Properties predicted by machine learning for real and hypothetical materials.

ML-r²SCAN predicts that Br in the Ag matrix (T = 800 K) has a Gibbs free energy of grain boundary segregation of -0.50 eV. ML-r²SCAN predicts that N in the Mo matrix (T = 700 K) has a Gibbs free energy of grain boundary segregation of -2.12 eV. ML-r²SCAN predicts that B in the Co matrix (T = 750 K) has a Gibbs free energy of grain boundary segregation of -1.44 eV. ML-r²SCAN predicts that Cl in hcp Co at 900 K has a Gibbs free energy of grain boundary segregation of -1.08 eV. ML-r²SCAN predicts that K in Au at 600 K has a Gibbs free energy of grain boundary segregation of -0.96 eV. ML-r²SCAN gives Cr in the Mo matrix (T = 450 K) a Gibbs free energy of grain boundary segregation of -0.44 eV. ML-r²SCAN predicts that V in the Ti matrix (T = 400 K) has a Gibbs free energy of grain boundary segregation of -0.23 eV. ML-r²SCAN predicts that Br in the Cu matrix (T = 500 K) has a Gibbs free energy of grain boundary segregation of -1.15 eV. ML-r²SCAN gives Nb in the Ru matrix (T = 750 K) a Gibbs free energy of grain boundary segregation of -0.32 eV. ML-r²SCAN gives Ru in the Ta matrix (T = 400 K) a Gibbs free energy of grain boundary segregation of -0.47 eV. ML-r²SCAN gives Zn in the Ni matrix (T = 400 K) a Gibbs free energy of grain boundary segregation of -0.18 eV. ML-r²SCAN predicts that Li in the Ta matrix (T = 750 K) has a Gibbs free energy of grain boundary segregation of -0.89 eV.